Approximate values from a learned model for materials that may not exist (not calculations).

ML-RPBE run on Ba4SrIn2 (10-14) surface [R-3m] finished: RPBE-calculated oxygen adsorption energy ΔE_O* = -2.0 eV